Machine-learning estimates for known or invented materials (not calculations):

At the ML-r2SCAN level, AgScO2 (space group R-3m) shows a lateral contraction ratio ν of 0.367.
According to ML-r2SCAN, Ca2Au3Sc (space group Pmm2) has a R(450 nm) of 41.3 %.
According to ML-r2SCAN+rVV10, Cs4InGaS5 (space group P-1) has a splitting of the top two valence bands of 0.002 eV.
According to ML-r2SCAN+U, SrV2SbO8 (space group C2/m) has a R(650 nm) of 9.4 %.
According to ML-r2SCAN, Ir4ZnNi (space group P4/mcc) has a spin-wave bandwidth of 280 meV.
According to ML-r2SCAN, Al5Ti (space group Imm2) has an average volume per atom of 16.1 A^3/atom.
At the ML-r2SCAN level, TiCuRh2 (space group Cc) shows a volume-normalized absorption cross section of a small nanosphere in water (700–1350 nm) of 3.28 μm²/μm³.
According to ML-r2SCAN+rVV10, non-crystalline As0.57Se0.3Te0.13 (remark: a learned potential made the glass) has an average atomic coordination of 2.6.
According to ML-r2SCAN, Zn2PtSb6 (space group P-31m) has a ⟨ε2^inter⟩ (800–2500 nm) of 55.0.
At the ML-r2SCAN level, La6AsSe5 (space group C2/m) shows a solar absorptance of an opaque sample of 47.7 %.
According to ML-r2SCAN, Ti8CuSn2 (space group C2/m) has a cohesion energy calculated with SO coupling of 4.47 eV/atom.
According to ML-r2SCAN shifted to the HSE06 gap, Fr2Rb3Mg3CdH13 (space group R3c) has a limiting efficiency of a 0.5-micrometre-thick solar cell based on the direct absorption spectrum of 0.0 %.
According to ML-r2SCAN with HSE06 band edges, a Zr2Pd/CdS(10-10) Schottky junction (remark: this method failed a lab check) has a barrier height ΦBp of 2.13 eV.
According to ML-r2SCAN+rVV10, a R-3c LaCuO3(10-14)/P-3m1 ZrTe2(0001) junction has a work function difference (LaCuO3 minus ZrTe2) of 1.01 eV.
According to ML-r2SCAN, ZrZn2Si (space group C2/m) has a Young's modulus of elasticity of 183 GPa.
At the ML-r2SCAN level, HfPd2Au (space group I4/mmm) shows an estimated energy gap including spin-orbit interaction of 0.00 eV.
According to ML-r2SCAN, a (0001)-oriented Ti5PdBi3 surface (space group P63/mcm) has a scalar surface stress ½ Tr f (positive if tensile) of 1.39 N/m.
According to ML-r2SCAN+U+rVV10, Ba2Sr4CdHg2Pb3Br24 (space group C2/c) has an estimated Eg^dir of 2.77 eV.
At the ML-r2SCAN+rVV10 level, CuNiSe2 (space group P-3m1) shows a magnetization of 0.009 T.
According to ML-r2SCAN, a (21-34)-oriented Ac3LuO6 surface (space group R-3) has a height of occupied surface states above the valence-band maximum (VBM) of 0.417 eV.
According to ML-r2SCAN+rVV10, CsBi3Se5 (space group Pnma) has an energy of zero-point lattice vibrations of 17.9 meV per atom.
At the ML-r2SCAN level, La6Zr4Co5Pt25 (space group P4) shows an ε2^inter(0.75 eV) of 41.0.
According to ML-r2SCAN shifted to the HSE06 gap, Ti3Ni4Sb4 (space group I-42m) has a lowest photon energy with direct absorption coefficient α_dir ≥ 10 μm⁻¹ of 1.58 eV.
At the ML-HSE06 + spin-orbit coupling level, Mg0.375Zn0.625O/Mg0.3125Zn0.6875O on GaN(0001) shows an estimated energy gap of Mg0.3125Zn0.6875O of 3.21 eV.
At the ML-r2SCAN level, La2RhRu3 (space group R-3m) shows a crystallographic density Dx of 10.1 g/cc.
At the ML-r2SCAN level, BaMo6Mg8 (space group R-3) shows a hydrostatic bulk modulus of 69 GPa.
According to ML-r2SCAN, Mn6Co5Zn (space group Cmmm) has a Debye temperature θD of 500 K.
At the ML-r2SCAN+rVV10 level, Rb3Tl5Br8 (space group R-3m) shows an energy distance from the lowest conduction band to the next of 0.27 eV.
At the ML-r2SCAN level, Y16Ga4Cu3Sb2N3 (space group P21/m) shows an ε2^inter(3 eV) of 9.6.
At the ML-r2SCAN level, the neutral Te vacancy in Zn2GaTe20Ru7 (space group P42/mnm) shows a net moment change per monovacancy (ΔM_vac) of 0.002 Bohr magnetons.
According to ML-r2SCAN, YRu6As4 (space group P-6m2) has an ε2^inter(1.5 eV) of 27.0.
At the ML-r2SCAN level, CuAgAu2 (space group Cm) shows a volume-normalized absorption cross section of a small nanosphere in water (700–1350 nm) of 1.16 μm²/μm³.